Rough figures, taken from calculations and perturbed at random.

Q: What is the approximate PBE0 Eb (positive if bound) for (La(Hf)–Y(Hf))[0] from La(Hf)[0] + Y(Hf)[0] for La(Hf)–Y(Hf) in HfZrO4 (#7, long-range-ordered alloy)? A: 1.06 eV.
Within approximate HSE06 hybrid DFT, the Eb (positive if bound) for (B(C)–Ge(Si))[0] from B(C)[0] + Ge(Si)[0] for B on C's site next to Ge on Si's site in 4H-SiC (P63mc) comes to about 0.27 eV.
The short answer is that the approximate HSE06 hybrid DFT Eb (positive if bound) for (S(O)–Na(i))[3+] from S(O)[2+] + Na(i)[+] for S on O's site next to interstitial Na in α-quartz SiO2 (P3221) (remark: S_O–Na_i(+3) may not be converged; the host may rearrange around S_O–Na_i(+3); S_O(+2) may not be converged; the host may rearrange around S_O(+2)) is about -1.65 eV.
Entry for Si on Al's site next to a vacancy of Al in theta-Al2O3 (C2/m) (remark: the host may rearrange around Si_Al–v_Al(+2); v_Al(+2) can rearrange into a lower defect; the host may rearrange around v_Al(+2)): approximate HSE06 hybrid DFT Eb (positive if bound) for EF at the VBM = -0.96 eV.
Note that the approximate HSE06 hybrid DFT Eb (positive if bound) for EF at midgap for Al(Si)–C(Si) in beta-Si3N4 is 0.49 eV.
The approximate HSE06 hybrid DFT functional places the Eb (positive if bound) for (Al(Si)–H(i))[0] from Al(Si)[−] + H(i)[+] for Al(Si)–H(i) in 4H-SiC at about 1.30 eV.
Next is Sn(Hf)–V(Hf) in monoclinic HfO2 (#14) (remark: some electrons of Sn_Hf–v_Hf(-6) may be the host's own; Sn_Hf–v_Hf(-6) may not be converged; Sn_Hf–v_Hf can rearrange into a lower defect; the host may rearrange around Sn_Hf–v_Hf(-6); v_Hf(-4) may not be converged), where approximate PBE0 puts the Eb (positive if bound) for (Sn(Hf)–V(Hf))[6−] from Sn(Hf)[2−] + V(Hf)[4−] at about -1.2 eV.
Using approximate r2SCAN meta-GGA, we find that the Eb (positive if bound) for (Si(In)–Zn(In))[0] from Si(In)[+] + Zn(In)[−] for Si(In)–Zn(In) in zinc-blende InP is 0.1 eV.
For the Eb (positive if bound) for (Ca(Ga)–Zn(Ga))[−] from Ca(Ga)[0] + Zn(Ga)[−] of Ca on Ga's site next to Zn on Ga's site in wurtzite GaN (P63mc), approximate HSE06 hybrid DFT yields about 0.18 eV.
The table lists the approximate PBE0 Eb (positive if bound) for (Zn(Al)–V(O))[+] from Zn(Al)[−] + V(O)[2+] for Zn(Al)–V(O) in α-Al2O3 as about 1.90 eV.
For Cl(O)–O(i) in alpha-Al2O3 (#167), the Eb (positive if bound) for (Cl(O)–O(i))[2+] from Cl(O)[+] + O(i)[+] at the approximate HSE06 hybrid DFT level of theory is about 0.33 eV.
Here the Eb (positive if bound) for (V(Ca)–V(Ca))[0] from V(Ca)[0] + V(Ca)[0] for V(Ca)–V(Ca) in α-CaF2 (remark: the host may rearrange around v_Ca–v_Ca(0); the host may rearrange around v_Ca(0)) is given by approximate HSE06 hybrid DFT as 1.78 eV.
Q: What is the approximate r2SCAN meta-GGA Eb (positive if bound) for (Hf(In)–O(i))[2+] from Hf(In)[+] + O(i)[+] for Hf(In)–O(i) in bixbyite In2O3 (#206)? A: -0.66 eV.
For Ti(Hf)–V(Hf) in monoclinic HfO2 (remark: some electrons of Ti_Hf–v_Hf(-5) may be the host's own; Ti_Hf–v_Hf(-5) may not be converged; Ti_Hf–v_Hf can rearrange into a lower defect; v_Hf(-4) may not be converged), we find the approximate PBE0 Eb (positive if bound) for (Ti(Hf)–V(Hf))[5−] from Ti(Hf)[−] + V(Hf)[4−] to be -0.55 eV.
Evaluating the Eb (positive if bound) for (As(Te)–P(Te))[2+] from As(Te)[+] + P(Te)[+] for As(Te)–P(Te) in cubic CdTe (remark: the host may rearrange around As_Te(+1); the host may rearrange around P_Te(+1)) with approximate HSE06 hybrid DFT gives 0.6 eV.
